None of the values below was calculated or measured; each is a machine-learned estimate of what the named method would yield. Some random noise has been added.

Based on ML-r2SCAN, the interface segregation energy for one Cr atom in an interstitial position at the plane of contact between ScSn2 and Si(110) (remark: an idealized interface) is estimated at -1.12 eV.
Going by ML-HSE06, the pair binding energy (neutral charge states, negative if unbound) for the nearest-neighbour pair of W occupying one Al site and one Cr atom in an interstitial position in Al2O3 (R-3c) should be 2.9 eV.
As for a single Ni interstitial and Mo at an interstitial site side by side in Y2O3, the pair binding energy (energy of the isolated neutral defects minus that of the neutral pair) with ML-HSE06 comes out at 1.0 eV.
With the ML-r2SCAN+rVV10 functional, the impurity-modified work of separation for the interface between Ag(001) and rutile-type MgF2(110) containing O at a coverage of 0.83 ML (remark: this method failed a lab check: a work of adhesion's change between two substrates) works out to 0.8 J/m².
For reference, the ML-r2SCAN segregation energy (best interface site versus semiconductor bulk, negative values favour pile-up) for the W interstitial sitting between the PdSn3 (relaxed from COD 1536193) film and the Si(001) surface (remark: an idealized interface) is -1.45 eV.
Going by ML-r2SCAN, the segregation energy per dopant atom for the La (fcc)/Si(110) heterointerface hosting vanadium at an interstitial site (remark: an idealized interface) should be -1.7 eV.
Next is the Pd(001)/rutile-type TiO2(110) stack with an amount of F equivalent to 0.59 ML between the layers (remark: this method failed a lab check: a work of adhesion's change between two substrates), where ML-r2SCAN+rVV10 puts the work of separation (relaxed, with the impurity staying on whichever surface gives the lower energy) at 1.5 J/m2.
If ML-HSE06 is used for a vacancy decorated with two Ge and two Bi on adjacent substitutional sites in Si (Fd-3m), the resulting total complex binding energy (summed formation energies of the neutral constituents minus that of the neutral cluster) is about 4.3 eV.
The ML-HSE06 value of the neutral complex binding energy for Sb substituting for Al and a single Al vacancy on neighbouring sites in Al2O3 (R-3c) is 7.9 eV.
For the total neutral-cluster binding energy of the dopant-decorated vacancy Ge2PV in Si, ML-HSE06 yields 2.6 eV.
ML-HSE06 predicts the neutral complex binding energy for P occupying one Ge site as a nearest neighbour of Co on the Ge sublattice in SiGe to be about 1.12 eV.
Method: ML-HSE06; property: pair dissociation energy (energy needed to split the neutral pair into isolated neutral defects); structure: Na substituting for Si adjacent to Zr substituting for Si in SiGe; value: about 1.9 eV.
Turning to CuAu(101) in contact with Co2Si-type Ni2Si(210) across an interface containing 0.44 ML of B (remark: this method has passed no lab check, and failed one on pairs that react), the ML-r2SCAN+rVV10 work of separation amounts to 2.71 J/m².
At the ML-r2SCAN+rVV10 level, the interfacial work of separation for Ag(111)/α-MoB-type MoB(110) with C at a dose of 5.4e14 cm^-2 between film and substrate (remark: this method has passed no lab check, and failed one on pairs that react) is 1.8 J/m2.
What does ML-HSE06 give for the pair stabilization energy (energy saved by combining two neutral defects into a neutral complex) of substitutional vanadium adjacent to an extra Zr atom between lattice sites in germanium? 2.0 eV.
